These calculated values have been blurred a little, so none is exact.

With exchange and correlation described by approximate DFT (r2SCAN), the GB segregation free energy for the Au host with Hf solute at T = 850 K is -0.29 eV.
The GB segregation free energy that approximate DFT (r2SCAN) assigns to Ti in Cu at 900 K is about -0.39 eV.
At the approximate DFT (r2SCAN) level, the GB segregation free energy for the Cu host with Br solute at T = 750 K is -1.06 eV.
For the GB segregation free energy for the Rh host with Ru solute at T = 550 K, the approximate DFT (r2SCAN) value is 0.06 eV.
The entry for the Au host with Ni solute at T = 550 K records the approximate DFT (r2SCAN) GB segregation free energy as -0.15 eV.
With approximate DFT (r2SCAN), the GB segregation free energy for Pd in Ta at 600 K is -0.45 eV.
The GB segregation free energy that approximate DFT (r2SCAN) assigns to the Ag host with Ni solute at T = 800 K is -0.11 eV.
The entry for the Au host with Ir solute at T = 700 K records the approximate DFT (r2SCAN) GB segregation free energy as about 0.0 eV.
For the Ta host with Rh solute at T = 400 K, the GB segregation free energy expected from approximate DFT (r2SCAN) is -0.4 eV.
Going by approximate DFT (r2SCAN), the GB segregation free energy for the Mo host with Au solute at T = 750 K should be -1.38 eV.
Here the GB segregation free energy for the Ta host with Li solute at T = 650 K is given by approximate DFT (r2SCAN) as about -1.0 eV.
Note on the Ag host with Te solute at T = 800 K: GB segregation free energy with approximate DFT (r2SCAN) is -0.55 eV.
Approximate DFT (r2SCAN) puts the GB segregation free energy for the Ni host with Y solute at T = 550 K at about -2.0 eV.
